Estimates for ideal, clean interfaces

At the estimated r2SCAN+rVV10 level, Fm-3m Rh(100) on Pm-3n Mo3Ge(100) shows a work per unit area to separate the interface into two free surfaces of 5.51 J m-2.
At the estimated r2SCAN+rVV10 level, Pnma Cr3C(001) on Ibam Ba2ZnAs2(110) (remark: this method failed a lab check: work of separation) shows a work per unit area to separate the interface into two free surfaces of 1.57 J m-2.
According to estimated r2SCAN+rVV10, P-3m1 Ge2Sb2Te5(0001) covered by R-3m Bi4Se3(0001) (remark: this method failed a lab check: work of separation) has a work per unit area to separate the interface into two free surfaces of 0.39 J m-2.
At the estimated r2SCAN+rVV10 level, P63/mmc Tl(10-11) covered by Fm-3m Pb(111) shows a work per unit area to separate the interface into two free surfaces of 0.97 J m-2.
According to estimated r2SCAN+rVV10, Pm-3m BaMoO3(111) covered by I-4 Ti3Ge(101) has a work per unit area to separate the interface into two free surfaces of 3.26 J m-2.
According to estimated r2SCAN+rVV10, I41md NbAs(001) on Pm-3m Na3OCl(100) (remark: this method failed a lab check: work of separation) has a work per unit area to separate the interface into two free surfaces of 1.92 J m-2.
At the estimated r2SCAN+rVV10 level, F-43m ErAuSn(110) on Pnma Sb2Se3(100) shows a work per unit area to separate the interface into two free surfaces of 1.37 J m-2.
At the estimated r2SCAN+rVV10 level, Pm-3m CuAu3(110) on I4/mmm In(001) shows a work per unit area to separate the interface into two free surfaces of 2.27 J m-2.
According to estimated r2SCAN+rVV10, Pm-3m LiTl(110) covered by Pnnm CrB4(001) has a work per unit area to separate the interface into two free surfaces of 1.87 J m-2.
According to estimated r2SCAN+rVV10, Pnma Sr2Sn(001) covered by Pnma Ru4Si3(010) (remark: this method failed a lab check: work of separation) has a work per unit area to separate the interface into two free surfaces of 1.88 J m-2.
According to estimated r2SCAN+rVV10, Cmce Bi2TeO6(010) on R-3m CdCN2(01-12) has a work per unit area to separate the interface into two free surfaces of 0.72 J m-2.
At the estimated r2SCAN+rVV10 level, Fd-3m TiW(100) [bcc (100)] covered by Pm-3m MgAg(100) shows a work per unit area to separate the interface into two free surfaces of 3.26 J m-2.
At the estimated r2SCAN+rVV10 level, Fm-3m Li2Te(111) on R-3m Bi2Se3(0001) shows a work per unit area to separate the interface into two free surfaces of 0.25 J m-2.
At the estimated r2SCAN+rVV10 level, Fd-3m ZrW2(110) covered by P6/mmm ThNi2(10-10) shows a work per unit area to separate the interface into two free surfaces of 5.34 J m-2.
According to estimated r2SCAN+rVV10, I-42d ZnSnAs2(110) covered by Im-3m Ta(100) (remark: this method failed a lab check: work of separation) has a work per unit area to separate the interface into two free surfaces of 2.93 J m-2.
According to estimated r2SCAN+rVV10, R-3m Ba3Nb2O8(0001) covered by P-6m2 WN(0001) (remark: this method failed a lab check: work of separation) has a work per unit area to separate the interface into two free surfaces of 0.87 J m-2.
At the estimated r2SCAN+rVV10 level, Cmcm CaTi2O4(010) on Im-3m Cr(100) shows a work per unit area to separate the interface into two free surfaces of 2.75 J m-2.
According to estimated r2SCAN+rVV10, Im-3m Li(110) covered by Pm-3m RuAl(100) has a work per unit area to separate the interface into two free surfaces of 3.16 J m-2.
At the estimated r2SCAN+rVV10 level, I4/mmm TiAl3(112) on R-3c Ga2O3(01-12) (remark: this method failed a lab check: work of separation) shows a work per unit area to separate the interface into two free surfaces of 2.23 J m-2.
According to estimated r2SCAN+rVV10, a film of Hf(0001) on SnO2(110) (rutile structure) (remark: this method failed a lab check: a work of adhesion's change between two substrates) has a reversible work per unit area to separate the interface into two free surfaces of 4.69 J m-2.
According to estimated r2SCAN+rVV10, Pmc21 AlInN2(110) [wurtzite (10-10)] covered by Pbam Y4C5(010) (remark: this method failed a lab check: work of separation) has a work per unit area to separate the interface into two free surfaces of 2.43 J m-2.
At the estimated r2SCAN+rVV10 level, I-42m Cu2ZnGeS4(103) covered by Fd-3m LaRh2(111) (remark: this method failed a lab check: work of separation) shows a work per unit area to separate the interface into two free surfaces of 2.29 J m-2.
According to estimated r2SCAN+rVV10, Fd-3m LuIr2(110) covered by R-3c LaCuO3(11-20) has a work per unit area to separate the interface into two free surfaces of 4.82 J m-2.
According to estimated r2SCAN+rVV10, La(001) on WO2(100) (tugarinovite structure) (remark: this method has passed no lab check, and failed one on pairs that react) has a reversible work per unit area to separate the interface into two free surfaces of 2.48 J m-2.